Estimates, from a fitted model

Each compound, then its ML-estimated electron effective mass [m₀]
Cd₁.₄₅In₁.₀₁₂Sc₀.₀₈₈Sn₀.₄₅O₄, 0.208
GdAlZnTe₄, 0.63
K3ScBr6, 11.3
ZnP, 0.318
Cd₁.₄₅In₀.₈₈Al₀.₂₂Sn₀.₄₅O₄, 0.217
Sb₁.₇As₀.₃O₃, 1.02
Rb₂BeSe₂, 0.366
GaSb₀.₅₃P₀.₄₇, 0.130
R-3m NaGaSe2, 0.338
KEuTe₂, 0.72
InGaNiO₄ (R3̄m, rhombohedral), 0.273
Cd₂Si, 0.155
Cd₃N₂ (Ia3̄, cubic), 0.0492
Ca₃As₂, 0.58
CrCl₂.₉Br₀.₁, 4.03
Sb₂Se₀.₃S₂.₇, 0.396